Surrogate-model predictions

Q: What does estimated r²SCAN+rVV10 give for the TaN-ended ε-TaN-structured tantalum nitride (0001)/lanthanum(111) interface (remark: this method has passed no lab check, and failed one on pairs that react)?
A: The ideal work of separation is 3.45 J/m2.

Task: estimate the estimated r²SCAN+rVV10 result for a film of cesium fluoride (100) [Fm-3m] on silicon carbide (100) [F-43m].
Answer: ideal work of separation 1.34 J/m2

Task: estimate the estimated r²SCAN+rVV10 result for a film of titanium(10-11) [P63/mmc] on niobium arsenide (001) [I41md].
Answer: ideal work of separation 4.51 J/m2

Task: estimate the estimated r²SCAN+rVV10 result for P63/mcm Zr5Al3C(10-10) on Pm-3m Ti3AlC(110).
Answer: ideal work of separation 3.53 J/m2